Please note that all values here are machine-learned estimates of the indicated method's results, not actual calculations or measurements. Some random noise has been added.

When a sodium substitutional on germanium complexed with palladium in an interstitial position (Na<sub>Ge</sub>–Pd<sub>i</sub>) in zinc blende SiGe (alloy with ordered site occupancy) is treated with ML-estimated HSE06, the E<sub>bind</sub> for neutral pair from neutral constituents (positive if bound) is 2.4 eV.
Here the interstitial binding energy (relative to the existing neutral cluster and a distant neutral interstitial, positive if bound) for diamond cubic Si (Fd-3m) containing interstitial Fe attached to a vacancy decorated with four Mg on adjacent substitutional sites is given by ML-estimated HSE06 as about 2.5 eV.
System: a substitutional Al atom at the LaGe/Si(100) interface (remark: an idealized interface); functional: ML-estimated r2SCAN; minimum segregation energy (interface minus semiconductor interior, at the most favourable site): -1.02 eV.
For a system consisting of the Sn-on-Si substitution in the interfacial region of WNi4/Si(110) (remark: an idealized interface), the ML-estimated r2SCAN best-site segregation energy is about -0.5 eV.
ML-estimated HSE06 predicts the association energy (positive means attraction) for neutral defects for As on Ge's site next to Br on Ge's site in diamond-cubic Ge (Fd-3m) to be 1.72 eV.
Q: What is the ML-estimated r2SCAN minimum segregation energy (interface minus semiconductor interior, at the most favourable site) for an interstitial Al atom placed at the AuCu3-on-Si(100) interface (remark: an idealized interface)? A: -2.1 eV.
Estimated binding energy Eb (> 0 is attractive) for neutral defects for N on O's site next to P on O's site in cubic Sc2O3 (Ia-3) (ML-estimated HSE06): 1.0 eV.
